ML estimates for materials that may not exist (not simulated directly).

the Ca₃PN(100) (Pm3̄m)/ZnS(110) (F4̄3m) interface was studied in ML-r2SCAN+rVV10, where its interface dipole (ID) equals -2.19 eV.
Within ML-r2SCAN+rVV10, the CoAl₂O₄(100) (Fd3̄m)/KLaS₂(0001) (R3̄m) interface, lattice match 3 is found to have an interface dipole (ID) of 2.97 eV.